Please note that all values here are machine-learned estimates of the indicated method's results, not actual calculations or measurements. Some random noise has been added.

If ML-estimated r2SCAN is used for the Cr(110)-on-ZrN(110) (rock salt structure) interface carrying 1.4e15 atoms/cm² of Cl (remark: not checked against measurements), the resulting relaxed work of separation (cost per unit area of detaching the film, with the impurity on the more favourable face) is 2.26 J/m².
Property: relaxed work of adhesion; system: the interface between Cr(110) and Zr-ended 211 MAX-type Zr2SnC(0001) containing 1/2 ML of O (remark: this method has passed no lab check, and failed one on pairs that react); ML-estimated r2SCAN+rVV10 value: about 2.3 J/m2.
Within the ML-estimated r2SCAN+rVV10 approximation, the film-substrate work of separation (including relaxation, with the impurity remaining on the surface where it is more stable) for the Be(0001)/Ti-ended aluminium diboride-type TiB2(0001) interface with S at 0.57 monolayer coverage (remark: this method has passed no lab check, and failed one on pairs that react) takes the value about 0.77 J/m2.
The relaxed separation work (lower of the values for leaving the impurity on the film or on the substrate) that ML-estimated r2SCAN assigns to the Os(0001)/W-ended tungsten carbide-type WC(0001) junction incorporating F at a coverage of 0.85 ML (remark: not checked against measurements) is 0.32 J/m².
[ML-estimated r2SCAN] The relaxed work of separation (cost per unit area of detaching the film, with the impurity on the more favourable face) for Ga(010) bonded to molybdenum disilicide-type WSi2(001) with F at 3.2 atoms per nm² in between (remark: not checked against measurements) is about 0.9 J/m².
In the ML-estimated r2SCAN description of Sb(0001) in contact with V-ended SrVO3(001) (cubic perovskite structure) across an interface containing H impurities at 6.9e14 cm⁻² (remark: not checked against measurements), the film-substrate work of separation (including relaxation, with the impurity remaining on the surface where it is more stable) is 0.10 J/m2.
Method: ML-estimated r2SCAN; property: interfacial work of separation (both surfaces relaxed, impurity retained by the one that binds it more strongly); structure: the Pd(111)/α-MoB-type MoB(112) junction incorporating Mg at an areal density of 7.8 nm^-2 (remark: not checked against measurements); value: 2.1 J/m².
According to ML-estimated r2SCAN+rVV10, the work of separation after relaxation for Cu(111) deposited over 3.1 atoms/nm² of Cl on Ti2N(111) (anti-rutile structure) (remark: this method has passed no lab check, and failed one on pairs that react) equals about 0.9 J/m².
As for the Cu3Au(111)/Al-ended Ti2AlN(0001) (211 MAX structure) stack with 0.88 ML of N between the layers (remark: this method has passed no lab check, and failed one on pairs that react), the relaxed film-substrate work of separation with ML-estimated r2SCAN+rVV10 comes out at 0.75 J/m2.
Note that the ML-estimated r2SCAN+rVV10 work of adhesion (energy per area to part the interface into relaxed surfaces, leaving the impurity where the energy is lower) for Ti(0001) on orthorhombic perovskite-type LaScO3(010) with N at 8.2 atoms per nm² trapped beneath the film (remark: this method failed a lab check: a work of adhesion's change between two substrates) is 2.4 J/m².
ML-estimated r2SCAN+rVV10 predicts the relaxed work of separation for a layer of Cu(111) on a substrate of B-ended MgB2(10-14) (aluminium diboride structure) with 11.7 atoms of Cl per square nanometre sandwiched between them (remark: this method has passed no lab check, and failed one on pairs that react) to be about 0.3 J/m2.
ML-estimated r2SCAN+rVV10 predicts the relaxed adhesion energy (work per area to split the interface, minimized over which surface keeps the impurity) for Sn(100) on WB(110) (α-MoB structure) with 8.9 atoms of H per square nanometre where the two meet (remark: this method has passed no lab check, and failed one on pairs that react) to be 0.9 J/m2.
Using ML-estimated r2SCAN, we find that the relaxed separation energy per unit area for the NiAl(110)/ThO2(111) (fluorite structure) junction incorporating 6.3 atoms/nm² of Mn (remark: not checked against measurements) is 1.5 J/m².
